## NiNb4S8 [P63/mmc]
ML-r2SCAN results
elastic constant (C11): 213 GPa

## Eu3Ti2Zn3Si4 [Cmcm]
ML-r2SCAN results
elastic constant (C11): 145 GPa